Learned estimates of DFT results for known or invented materials:

Calculations on Si4CN4 (No. 4) with ML-r²SCAN yield a hole polaron binding energy of 188 meV.